Surrogate-model predictions

* 4H-silicon carbide, copper substituting for silicon next to yttrium substituting for silicon: ML-estimated HSE06 (remark: shallow levels aren't counted) charge-state transition level (2−/3−) referenced to the VBM 2 eV